Estimates for ideal, clean interfaces

{"compound": "I41md TaP(001) on I4/mcm Hf2Si(101)", "method": "surrogate r2SCAN+rVV10", "work of separation [J/m²]": 4.68}
{"compound": "P63/mcm Hf5Ge3(10-10) on Im-3m W(100)", "method": "surrogate r2SCAN+rVV10", "work of separation [J/m²]": 5.31}
{"compound": "PtSn₂(110)/Ru₅Si₃(110) junction", "method": "surrogate r2SCAN+rVV10", "work of separation [J/m²]": 2.69}
{"compound": "RuO₂(110)/YCuO₂(112̄2) junction", "method": "surrogate r2SCAN+rVV10", "remark": "this method failed a lab check: work of separation", "work of separation [J/m²]": 1.8}